## LaTlTeCl2O (P-1), Cl vacancy
ML-DD-RSH-CAM results
remark: further charges may be stable
(0/1-) CTL above the VBM: 1.72 eV

## barium aluminum niobium oxide (Ba₄AlNbO₈) (Cmmm, No. 65), Al interstitial (Alᵢ)
ML-r2SCAN with HSE06 band edges results
remark: further charges may be stable
(0/1-) CTL above the VBM: 4.03 eV

## Cu₂MgSiSe₂S₂ (C2, No. 5), B atom occupying a Mg lattice site (B_Mg)
ML-r2SCAN with HSE06 band edges results
remark: further charges may be stable
(0/1-) CTL above the VBM: 1.82 eV

## zinc telluride (ZnTe) (P6₃mc, No. 186), Li atom occupying a Zn lattice site (Li_Zn)
ML-hybrid DFT (HSE06) results
remark: further charges may be stable
(0/1-) CTL above the VBM: 0.07 eV

## PrOF (P4/nmm, No. 129), O-on-F antisite defect (O_F)
ML-DD-RSH-CAM results
remark: further charges may be stable; 4f levels left out
(0/1-) CTL above the VBM: 2.23 eV

## HgCd3Se4 (Pmn21), Li on Cd's site
ML-r2SCAN+rVV10 with HSE06 band edges results
remark: further charges may be stable
(0/1-) CTL above the VBM: 0.04 eV

## Zn₂GaO₂N (Cmc2₁, No. 36), C atom occupying an O lattice site (C_O)
ML-r2SCAN with HSE06 band edges results
remark: further charges may be stable
(0/1-) CTL above the VBM: 1.98 eV

## BaTe₄O₈(PO₄)₂ (I4̄2m, No. 121), O vacancy (V_O)
ML-hybrid DFT (HSE06) results
remark: further charges may be stable
(0/1-) CTL above the VBM: 3.24 eV